Output of a DFT surrogate for real and hypothetical materials

HfC/AlP (001) / ML-r²SCAN with HSE06 band edges (remark: this method failed a lab check) / electron barrier: 0.42 eV
Na/N-terminated diamond (111) / ML-r2SCAN / interface energy: 3.54 J/m²
P solute in Ti at 800 K / ML-r2SCAN / free energy of segregation to grain boundaries: -0.66 eV
strontium yttrium vanadium oxide (Sr2YVO6) [P21/c, monoclinic], (111) facet / ML-r2SCAN / surface energy: 0.98 J/m²
Co-Rh-Pt compound Co2RhPt [I4/mmm, tetragonal] / ML-r²SCAN+rVV10 / plasma frequency: 6.19 eV
face-centered cubic Pb (100) on vacancy-ordered double perovskite Cs2ZrCl6 (100) / ML-r²SCAN+rVV10 with HSE06 band edges (remark: this method failed a lab check) / electron barrier: 1.49 eV
Fm-3m NaF(100) on P42/mnm FeF2(110) / ML-r²SCAN+rVV10 (remark: this method failed a lab check) / work of separation: 0.58 J/m²
melt-quenched amorphous Al2O3/SrO-doped HfO2 (4.7 mol% Al2O3 and 3.1 mol% SrO) / ML-r²SCAN+rVV10 (remark: a learned potential made the glass) / formation energy: -3.68 eV/atom
Li3Se4 [C2], (001) surface / ML-r²SCAN+rVV10 / ionization potential: 4.80 eV
tin molybdenum oxide (SnMoO4) [I41md, tetragonal] / ML-r²SCAN+U / mean electron effective mass: 0.91 electron masses
CsNaAs2O6 [I422] / ML-r2SCAN / electronic permittivity: 2.54
orthorhombic Ir3Si4 (100) on B3 AlSb (110) / ML-r²SCAN+rVV10 with HSE06 band edges (remark: this method failed a lab check) / electron barrier: 1.02 eV
calcium tantalum oxide (Ca3Ta2O8) [I41/a, tetragonal], absolute temperature 300 K / ML-r2SCAN / isotopically pure lattice thermal conductivity: 1.91 W/(m K)
thallium tantalum oxide (TlTa3O9) [P21/m, monoclinic] / ML-r2SCAN / mean lattice thermal conductivity with one isotope of each element at 300 K by the Boltzmann equation in r2SCAN: 2.47 W/(m K)
Au-In-Sn compound AuIn2Sn [R-3m, rhombohedral] / ML-PBEsol / formation energy: -0.11 eV per atom
melt-quenched amorphous Si0.71Y0.18La0.11O0.95N0.61 / ML-r2SCAN (remark: a learned potential made the glass) / formation energy: -2.38 eV/atom
barium scandium antimonide (Ba3ScSb3) [R3c, rhombohedral] / ML-r²SCAN+rVV10 / shear modulus: 17.7 GPa
Y3Al/a-HfSiO4 interface / ML-r2SCAN (remark: a learned potential made the glass) / unrelaxed work of separation: 3.07 J/m²
Ni (100)/ML MoSSe (Se side down) / ML-r²SCAN+rVV10 with HSE06 band edges (remark: this method failed a lab check) / electron barrier: 0.94 eV
cubic Ca (100) on tetragonal AgInS2 (101) / ML-r²SCAN+rVV10 with HSE06 band edges (remark: this method failed a lab check) / electron barrier: -0.23 eV
Ti3Re3GeN3 [P63/mmc] / ML-PBEsol / bulk modulus: 294 GPa
melt-quenched amorphous Zr0.35Hf0.34Lu0.31O1.48N0.24 / ML-r²SCAN+rVV10 (remark: a learned potential made the glass) / formation energy: -3.43 eV/atom
Ni-Mn compound Ni4Mn [I4/m, tetragonal] / ML-r²SCAN+rVV10 / estimated band gap: 0.00 eV
C28H40O2(010) slab [P-1, triclinic] / ML-r2SCAN / surface energy: 0.04 J/m²